Surrogate-model predictions

zinc-blende GaSb, +1 state of Li(Ga) diffusing via V(Ga) / surrogate r2SCAN / rate-limiting migration barrier: 1.32 eV